Task: estimate the ML-r2SCAN+rVV10 result for amorphous Ti58Ta27Zr15 oxide (remark: a learned potential made the glass).
Answer: energy of formation ΔE_f -3.27 eV per atom

Q: What does ML-r2SCAN+rVV10 give for glassy Se0.56Te0.24Ge0.16Sb0.04 (remark: a learned potential made the glass)?
A: The ρ is 4.71 g cm⁻³.

Task: estimate the ML-r2SCAN+rVV10 result for monolayer InSe on Os(0001).
Answer: unrelaxed W_sep 2.15 J/m2

Q: What does ML-r²SCAN give for La3In3Cu3AuO15 (P1)?
A: The effective hole mass is 4.2 m_e.